Estimates from a network trained on simulations for real and hypothetical materials (not simulated directly):

ML-r²SCAN+SOC run on SrTi(AsSe4)2 (P-3) finished: valence-band linear Rashba/Dresselhaus spin-splitting coefficient = 0.0000 eV Å
ML-r²SCAN+SOC run on PdHf2O6 (P321) finished: valence-band linear Rashba/Dresselhaus spin-splitting coefficient = 0.1274 eV Å
ML-r²SCAN+SOC run on Cu6GeWSe8 (P63mc) finished: valence-band linear Rashba/Dresselhaus spin-splitting coefficient = 0.0940 eV Å
ML-r²SCAN+SOC run on CdCs2H4 (Pnma, orthorhombic) finished: valence-band linear Rashba/Dresselhaus spin-splitting coefficient = 0.0000 eV Å
ML-r²SCAN+SOC run on CdCs3F5 (I4/mcm, tetragonal) finished: valence-band linear Rashba/Dresselhaus spin-splitting coefficient = 0.0000 eV Å
ML-r²SCAN+SOC run on C10H5FCl2N2 (P21) finished: valence-band linear Rashba/Dresselhaus spin-splitting coefficient = 0.0571 eV Å
ML-r²SCAN+SOC run on In2HgO4 (P21/c, monoclinic) finished: valence-band linear Rashba/Dresselhaus spin-splitting coefficient = 0.0000 eV Å
ML-r²SCAN+SOC run on CoAgS2 (P21/m, monoclinic) finished: valence-band linear Rashba/Dresselhaus spin-splitting coefficient = 0.0000 eV Å
ML-r²SCAN+SOC run on AuLaCaS3 (Cmcm, orthorhombic) finished: valence-band linear Rashba/Dresselhaus spin-splitting coefficient = 0.0000 eV Å
ML-r²SCAN+SOC run on Sn3Tl4O12 (P-1, triclinic) finished: valence-band linear Rashba/Dresselhaus spin-splitting coefficient = 0.0000 eV Å
ML-r²SCAN+SOC run on Ca2Sn3Ge3Br16 (P1) finished: valence-band linear Rashba/Dresselhaus spin-splitting coefficient = 0.2260 eV Å
ML-r²SCAN+SOC run on Mg3TaN3Cl2 (P63cm) finished: valence-band linear Rashba/Dresselhaus spin-splitting coefficient = 0.0897 eV Å
ML-r²SCAN+SOC run on H22C18I3ClO8 (P-1) finished: valence-band linear Rashba/Dresselhaus spin-splitting coefficient = 0.0000 eV Å
ML-r²SCAN+SOC run on Lu3CuO5 (R-3) finished: valence-band linear Rashba/Dresselhaus spin-splitting coefficient = 0.0000 eV Å
ML-r²SCAN+SOC run on AuYBaSe3 (C2/m, monoclinic) finished: valence-band linear Rashba/Dresselhaus spin-splitting coefficient = 0.0000 eV Å
ML-r²SCAN+SOC run on C14H18Br2I2O2 (P-1, triclinic) finished: valence-band linear Rashba/Dresselhaus spin-splitting coefficient = 0.0000 eV Å
ML-r²SCAN+SOC run on ScYSe3 (R3, rhombohedral) finished: valence-band linear Rashba/Dresselhaus spin-splitting coefficient = 0.0771 eV Å
ML-r²SCAN+SOC run on AlCsSiS4 (Pnma, orthorhombic) finished: valence-band linear Rashba/Dresselhaus spin-splitting coefficient = 0.0000 eV Å
ML-r²SCAN+SOC run on KNa3Ni6Se8 (Pccn) finished: valence-band linear Rashba/Dresselhaus spin-splitting coefficient = 0.0000 eV Å
ML-r²SCAN+SOC run on Rb2K2P2O6 (C2/m, monoclinic) finished: valence-band linear Rashba/Dresselhaus spin-splitting coefficient = 0.0000 eV Å
ML-r²SCAN+SOC run on V2BaGeO8 (C2/m, monoclinic) finished: valence-band linear Rashba/Dresselhaus spin-splitting coefficient = 0.0000 eV Å
ML-r²SCAN+SOC run on C4H6Br4Na4N4 (P21) finished: valence-band linear Rashba/Dresselhaus spin-splitting coefficient = 0.1048 eV Å
ML-r²SCAN+SOC run on AuAgOF2 (P21/c, monoclinic) finished: valence-band linear Rashba/Dresselhaus spin-splitting coefficient = 0.0000 eV Å
ML-r²SCAN+SOC run on RhV4Mg2Na13O21 (Cc, monoclinic) finished: valence-band linear Rashba/Dresselhaus spin-splitting coefficient = 0.0539 eV Å